LiAlSn2Se6 (Cc) by ML-HSEsol => estimated band gap 2.30 eV
tetragonal Li2HgSnTe4 (I-42m) by ML-HSE06 hybrid DFT => estimated band gap 1.27 eV